ML-DFT (r2SCAN) gives monoclinic Li(H2SeO3)(HSeO3) (space group No. 7) (evaluated at temperature T = 300 K) a heat capacity at constant volume (Cv) of 2.27 MJ/(m³ K).
ML-DFT (r2SCAN) gives tetragonal BaCa4Co2N4 (space group No. 130) (evaluated at temperature T = 300 K) a heat capacity at constant volume (Cv) of 1.90 MJ/(m³ K).
ML-r2SCAN+U predicts that Ca3Cr2O6 (space group I4/mmm) (at 300 K) has a heat capacity at constant volume (Cv) of 2.68 MJ/(m³ K).
ML-DFT (r2SCAN) predicts that triclinic VCdBi2MoClO9 (space group No. 2) (evaluated at temperature T = 300 K) has a heat capacity at constant volume (Cv) of 2.10 MJ/(m³ K).
ML-r2SCAN+U predicts that orthorhombic MnZrO4 (space group No. 34) (evaluated at temperature T = 300 K) has a heat capacity at constant volume (Cv) of 2.86 MJ/(m³ K).
ML-DFT (r2SCAN) predicts that triclinic La2Mo3O12 (space group No. 1) (evaluated at temperature T = 300 K) has a heat capacity at constant volume (Cv) of 2.05 MJ/(m³ K).
ML-DFT (r2SCAN) gives RbLiP2O6 (space group Fdd2) (at 300 K) a heat capacity at constant volume (Cv) of 1.86 MJ/(m³ K).
ML-r2SCAN+U predicts that Sr3Ti3Co2CuO11 (space group Cmcm) (at 300 K) has a heat capacity at constant volume (Cv) of 2.75 MJ/(m³ K).